La2CuGaSe5 (space group Cmc21), Zr on La's site; ML-HSE06 hybrid DFT (remark: further charges may be stable); transition level above valence band (+1/0) 1.28 eV
barium zinc tin sulfide BaZnSnS4 (space group Fdd2), Mg_{Sn} defect; ML-r2SCAN+rVV10 with HSE06 band edges (remark: further charges may be stable); transition level above valence band (+1/0) 0.85 eV
CoTe2O5 (space group Pbcn), Fe_{Co} defect; ML-DD-RSH-CAM (remark: further charges may be stable); transition level above valence band (+1/0) 2.50 eV
WMoS4 (space group Cmm2), interstitial H; ML-HSE06 hybrid DFT (remark: further charges may be stable); transition level above valence band (+1/0) 0.98 eV
zirconium disulphide (space group R-3m), Mg_{Zr} defect; ML-r2SCAN+rVV10 with HSE06 band edges (remark: further charges may be stable); transition level above valence band (+1/0) 0.27 eV
copper scandium gallium oxide Cu2ScGaO4 (space group P-3m1), Pd_{Sc} defect; ML-DD-RSH-CAM (remark: further charges may be stable); transition level above valence band (+1/0) 0.54 eV
Sr2CaO3 (space group P-3m1), Y on Ca's site; ML-r2SCAN with HSE06 band edges (remark: further charges may be stable); transition level above valence band (+1/0) 4.88 eV
monoclinic monocalcium gallate, Si_{Ga} defect; ML-HSE06 hybrid DFT (remark: further charges may be stable); transition level above valence band (+1/0) 4.98 eV
Ba7Zr(BO3)6 (space group R-3), Si_{B} defect; ML-HSE06 hybrid DFT (remark: further charges may be stable); transition level above valence band (+1/0) 4.07 eV
ordered Ga0.8Al0.2Sb (space group R3m), Cr_{Al} defect; ML-r2SCAN+rVV10 with HSE06 band edges (remark: further charges may be stable); transition level above valence band (+1/0) 0.04 eV
lanthanum strontium oxide La2Sr2O5 (space group P42/m), Sr_{i} defect; ML-HSE06 hybrid DFT (remark: further charges may be stable); transition level above valence band (+1/0) 4.52 eV
YSbSe3 (space group P21/m), Br_{Se} defect; ML-HSE06 hybrid DFT (remark: further charges may be stable); transition level above valence band (+1/0) 1.23 eV
WSi2As4 (space group R3m), Li_{i} defect; ML-DD-RSH-CAM (remark: further charges may be stable); transition level above valence band (+1/0) 0.96 eV
rubidium cerium plutonium sulfide Rb2CePuS4 (space group P23), As_{S} defect; ML-HSE06 hybrid DFT (remark: further charges may be stable); transition level above valence band (+1/0) 0.39 eV
sodium cadmium oxide Na14Cd2O9 (space group P-3), N_{O} defect; ML-HSE06 hybrid DFT (remark: further charges may be stable); transition level above valence band (+1/0) 0.85 eV
molybdenum(IV) telluride (space group P63/mmc), F_{Te} defect; ML-HSE06 hybrid DFT (remark: further charges may be stable); transition level above valence band (+1/0) 0.58 eV